ML-r2SCAN with HSE06 band edges predicts that K vacancy in KAcO2 in R-3m (in the growth that favours it most) (remark: further charges may be stable) has a formation energy ΔEf with the Fermi level at the center of the bandgap of -0.18 eV. ML-r2SCAN with HSE06 band edges predicts that a Te_Hf center in SrHfTeO6 in P312 (in the growth that favours it most) (remark: further charges may be stable) has a formation energy ΔEf with the Fermi level at the center of the bandgap of 0.39 eV. ML-r2SCAN+rVV10 with HSE06 band edges gives a Te_Sb center in RbSb2 in C2/m (in the growth that favours it most) (remark: further charges may be stable) a formation energy ΔEf with the Fermi level at the center of the bandgap of 1.03 eV. ML-r2SCAN with HSE06 band edges predicts that a Cu_Zn center in zinc orthotitanate in P4322 (in the growth that favours it most) (remark: further charges may be stable) has a formation energy ΔEf with the Fermi level at the center of the bandgap of 0.31 eV. ML-r2SCAN+rVV10 with HSE06 band edges gives a Mn_Si center in K2SiSe3 in P-1 (in the growth that favours it most) (remark: further charges may be stable) a formation energy ΔEf with the Fermi level at the center of the bandgap of 0.39 eV. ML-r2SCAN with HSE06 band edges predicts that an O_i center in Hf3PdO8 in I-42m (in the growth that favours it most) (remark: further charges may be stable) has a formation energy ΔEf with the Fermi level at the center of the bandgap of 2.61 eV. ML-r2SCAN+rVV10 with HSE06 band edges gives Ag on Sr's site in Sr3Ga2P4 in Pnnm (in the growth that favours it most) (remark: further charges may be stable) a formation energy ΔEf with the Fermi level at the center of the bandgap of 1.27 eV. ML-r2SCAN with HSE06 band edges predicts that a Sc_Sr center in strontium trisulfide in Aea2 (in the growth that favours it most) (remark: further charges may be stable) has a formation energy ΔEf with the Fermi level at the center of the bandgap of 1.57 eV. ML-r2SCAN+rVV10 with HSE06 band edges gives a v_Te center in Al16Si8TeSe7 in I-4 (in the growth that favours it most) (remark: further charges may be stable) a formation energy ΔEf with the Fermi level at the center of the bandgap of 2.50 eV. an ML model of the study of a defect (r2SCAN, against HSE06's band edges) predicts that a H_i center in zinc metatitanate in R-3 (remark: further charges may be stable) has a defect formation energy for a midgap Fermi level, minimized over the allowed atomic chemical potentials of 0.40 eV. an ML model of the study of a defect (r2SCAN+rVV10, against HSE06's band edges) predicts that a N_i center in Cu2MnSiTe4 in I-42m (remark: further charges may be stable) has a defect formation energy for a midgap Fermi level, minimized over the allowed atomic chemical potentials of 3.43 eV. ML-r2SCAN with HSE06 band edges predicts that a S_Au center in AuCrSnS3 in Cmcm (in the growth that favours it most) (remark: further charges may be stable) has a formation energy ΔEf with the Fermi level at the center of the bandgap of 1.46 eV. ML-r2SCAN with HSE06 band edges predicts that a N_O center in lanthanum copper oxysulfide in P4/nmm (in the growth that favours it most) (remark: further charges may be stable) has a formation energy ΔEf with the Fermi level at the center of the bandgap of 2.08 eV. ML-r2SCAN with HSE06 band edges gives a v_O center in gallium orthophosphate in P3121 (in the growth that favours it most) (remark: further charges may be stable) a formation energy ΔEf with the Fermi level at the center of the bandgap of 1.12 eV. ML-r2SCAN with HSE06 band edges predicts that a Co_Sc center in Cu2ScGaO4 in P-3m1 (in the growth that favours it most) (remark: further charges may be stable) has a formation energy ΔEf with the Fermi level at the center of the bandgap of 0.06 eV. ML-r2SCAN with HSE06 band edges gives an I_In center in MgInF5 in P-1 (in the growth that favours it most) (remark: further charges may be stable) a formation energy ΔEf with the Fermi level at the center of the bandgap of 1.68 eV.